- ZrBe2(20-21) surface in P6/mmm, no. 191: ML-r2SCAN work function 3.77 eV
- HfSnO3(11-20) surface in R-3, no. 148: ML-r2SCAN ionization potential 5.48 eV
- Si3Te5S in P2_1/c, no. 14, neutral silicon vacancy defect, Si-rich limit: ML-r²SCAN+rVV10 formation energy 1.43 eV
- SrLiPuNi3Br6O23 in P-1, no. 2: ML-r2SCAN electron effective mass 28 m_e
- NiAl(110) on NaF(001) (rock salt structure): ML-r²SCAN+rVV10 (remark: this method failed a lab check) work of separation 0.40 J/m²
- amorphous Ge28Te17S55: ML-r²SCAN with HSE06's shift (remark: a learned potential made the glass; this method failed a lab check) predicted Tauc gap 1.45 eV
- Bi3O5 in Pc, no. 7: ML-r2SCAN static dielectric constant 41.7
- ScSi contact to ZnO (0001): ML-r²SCAN with HSE06 band edges (remark: this method failed a lab check) electron barrier -0.59 eV
- Nb3W on amorphous SiO2: ML-r2SCAN (remark: a learned potential made the glass) unrelaxed work of separation 2.31 J/m²
- Ba8IrPt3 in R-3m, no. 166, neutral barium vacancy defect, Ba-rich limit: ML-r2SCAN formation energy 2.13 eV
- Sr0.5Pb0.5Hf0.5Sn0.5O3/Na0.5Ag0.5TaO3 interface, strained to SrTi0.75Ge0.25O3 (001): an ML model of a dielectric-dependent hybrid + SOC (remark: this method failed a lab check) electron barrier from the first layer into the second -0.88 eV
- LaMg (110) on TiPtSn (110): ML-r²SCAN+rVV10 with HSE06 band edges (remark: this method failed a lab check) electron barrier 0.65 eV
- Ag2MnSiO4(1 2 0) surface in Pmn2_1, no. 31, from the bulk band edges: ML-HSE06 ionization potential 6.09 eV
- Ba3CaBi2O9 in Immm, no. 71: ML-HSE06 electronic permittivity 4.24
- Ti3AlC (100) on cubic CdSe (110): ML-r²SCAN+rVV10 with HSE06 band edges (remark: this method failed a lab check) electron barrier -0.36 eV
- La0.5Y0.5Al0.5Sc0.5O3/YLuO3 interface, strained to SrTiO3 (001): an ML model of a dielectric-dependent hybrid + SOC (remark: this method failed a lab check) hole barrier from the first layer into the second -0.49 eV
- monolayer InSe on Ru(10-10): ML-r²SCAN+rVV10 unrelaxed work of separation 3.72 J/m²
- CrScO3 in I-4m2, no. 119: ML-r²SCAN+U and HSE06 electronic permittivity 4.75
- Li2BaS2(0 0 1) surface in P2/m, no. 10: ML-r²SCAN+rVV10 surface energy 0.59 J/m2
- MgS2O7 in P1, (11-1) surface, from the bulk band edges: ML-r2SCAN ionization potential 9.53 eV
- amorphous niobium zirconium oxide (Zr/(Nb+Zr) = 0.09): ML-r²SCAN with HSE06's shift (remark: a learned potential made the glass; this method failed a lab check) predicted Tauc gap 4.16 eV
- amorphous MgSrLuSiOx (Mg:Sr:Lu:Si = 49:28:16:7): ML-r²SCAN with HSE06's shift (remark: a learned potential made the glass; this method failed a lab check) predicted Tauc gap 4.52 eV
- Hf3Nb2Fe5Sb5O30 in P-31c, no. 163: ML-r²SCAN+U hole mass 10.9 m_e
- Sc2In4S9 in Immm, no. 71: ML-r2SCAN electronic permittivity by r2SCAN 7.29